| crystal | symmetry | system | method | remark | charge-state 0 formation energy (EF at the VB maximum) [eV] |
|---|---|---|---|---|---|
| SrCuSbOSe₂ | P2₁/m, #11 | N(Se), growth conditions giving the lowest defect formation energy | ML-r2SCAN with HSE06 band edges | further charges may be stable | 3.24 |
| Ca₂BiVO₆ | Cmc2₁, #36 | F(O), growth conditions giving the lowest defect formation energy | ML-r2SCAN with HSE06 band edges | further charges may be stable | 1.33 |